Estimates, from a fitted model

# ML-estimated Debye temperature [K]; ML-estimated formation enthalpy [eV/atom]; ML-estimated volume per atom [Å³ per atom]; ML-estimated shear modulus [GPa]
Cr<sub>2</sub>CuSe<sub>2</sub> | 234, -0.46, 17.7, 28.0
LuNi0.68Ge0.2504Si2.8796 (space group Cmmm) | 454, -0.57, 16.3, 76
ErV<sub>2</sub>Pt<sub>20</sub> | 249, -0.28, 15.3, 75
Sr<sub>2</sub>NiTe<sub>0.5</sub>S<sub>0.5</sub>O<sub>6</sub> | 397, -2.34, 12.3, 46.5
Ce<sub>3</sub>Cu<sub>8</sub>Ag<sub>4</sub> | 215, -0.14, 17.6, 26.2
YCo2.1Cu1.9B | 417, -0.30, 12.9, 69
Cd<sub>7</sub>Mo<sub>3</sub> | 251, 0.17, 19.3, 45.9
V<sub>1.03</sub>Ru<sub>0.97</sub> | 408, -0.26, 13.5, 90
Nb<sub>0.67</sub>Hf<sub>0.33</sub> (space group Im-3m) | 189, -0.06, 19.5, 27.7
BaCaGe (space group Pnma) | 223, -0.66, 33, 18.6
ScTi2N | 543, -1.16, 14.6, 79
NbZn<sub>2</sub>Cd<sub>2</sub>Ir<sub>5</sub> | 282, -0.26, 15.2, 82
NaH<sub>8</sub>C<sub>4</sub>BrO<sub>2</sub> | 297, -0.51, 10.3, 8.4
TiSn<sub>0.25</sub>Ga<sub>0.75</sub>Ni | 391, -0.56, 14.8, 69
SrCu<sub>2</sub>P<sub>2</sub> | 337, -0.66, 17.1, 45.5
TiAsNi<sub>2</sub> | 316, -0.66, 12.8, 58